Compound & Theory & Remark & Result \\
\hline
amorphous Ti0.9P0.1O2.05 on SiGe & ML-r2SCAN with hybrid band edges & a learned potential made the glass; this method failed a lab check & conduction-band offset ΔEc (Ti0.9P0.1O2.05 relative to SiGe) 0.60 eV \\
amorphous Y1O0.33N0.78 on InGaP2 & ML-r2SCAN with hybrid band edges & a learned potential made the glass; this method failed a lab check & conduction-band offset ΔEc (Y1O0.33N0.78 relative to InGaP2) 0.45 eV \\
amorphous Hf0.7Tb0.3O1.85 on Ge7Sn & ML-r2SCAN with hybrid band edges & a learned potential made the glass; this method failed a lab check; 4f levels left out & conduction-band offset ΔEc (Hf0.7Tb0.3O1.85 relative to Ge7Sn) 3.14 eV \\
Sc2Zr2O7 in contact with single-layer WS2 & ML-r2SCAN with hybrid band edges & a learned potential made the glass; this method failed a lab check & conduction-band offset ΔEc (Sc2Zr2O7 relative to WS2) 1.88 eV \\
SrCaO (Sr fraction 0.6) in contact with GaSb & ML-r2SCAN with hybrid band edges & a learned potential made the glass; this method failed a lab check & conduction-band offset ΔEc (Sr0.6Ca0.4O1 relative to GaSb) 1.47 eV \\
Si0.9Mg0.1O1.9 in contact with Ge & ML-r2SCAN with hybrid band edges & a learned potential made the glass; this method failed a lab check & conduction-band offset ΔEc (Si0.9Mg0.1O1.9 relative to Ge) 4.27 eV \\
Hf0.8Si0.2O1.71N0.19 in contact with GaN & ML-r2SCAN with hybrid band edges & a learned potential made the glass; this method failed a lab check & conduction-band offset ΔEc (Hf0.8Si0.2O1.71N0.19 relative to GaN) 2.01 eV \\
Mg0.7Al0.3O1.59N0.18 in contact with single-layer MoS2 & ML-r2SCAN with hybrid band edges & a learned potential made the glass; this method failed a lab check & conduction-band offset ΔEc (Mg0.7Al0.3O1.59N0.18 relative to MoS2) 2.72 eV \\
Ta0.5Tm0.5O1.71N0.19 in contact with Ga2AsSb & ML-r2SCAN with hybrid band edges & a learned potential made the glass; this method failed a lab check; 4f levels left out & conduction-band offset ΔEc (Ta0.5Tm0.5O1.71N0.19 relative to Ga2AsSb) 1.92 eV \\
Nb0.9Si0.1O2.45 in contact with Ge & ML-r2SCAN with hybrid band edges & a learned potential made the glass; this method failed a lab check & conduction-band offset ΔEc (Nb0.9Si0.1O2.45 relative to Ge) 1.07 eV \\
Ga0.9Sr0.1O1.45 in contact with single-layer MoS2 & ML-r2SCAN with hybrid band edges & a learned potential made the glass; this method failed a lab check & conduction-band offset ΔEc (Ga0.9Sr0.1O1.45 relative to MoS2) 0.73 eV \\
Ti0.8Nd0.2O1.9 in contact with Si & ML-r2SCAN with hybrid band edges & a learned potential made the glass; this method failed a lab check; 4f levels left out & conduction-band offset ΔEc (Ti0.8Nd0.2O1.9 relative to Si) 0.35 eV \\
Ca2Ta2O7 in contact with GaN & ML-r2SCAN with hybrid band edges & a learned potential made the glass; this method failed a lab check & conduction-band offset ΔEc (Ca2Ta2O7 relative to GaN) 1.82 eV \\
amorphous Hf0.9Sc0.1O1.95 on GaN & ML-r2SCAN with hybrid band edges & a learned potential made the glass; this method failed a lab check & conduction-band offset ΔEc (Hf0.9Sc0.1O1.95 relative to GaN) 1.87 eV \\
B2Sr2O5 in contact with Si & ML-r2SCAN with hybrid band edges & a learned potential made the glass; this method failed a lab check & conduction-band offset ΔEc (B2Sr2O5 relative to Si) 1.79 eV \\
AlGaO3 in contact with InAlAs2 & ML-r2SCAN with hybrid band edges & a learned potential made the glass; this method failed a lab check & conduction-band offset ΔEc (AlGaO3 relative to InAlAs2) 0.54 eV \\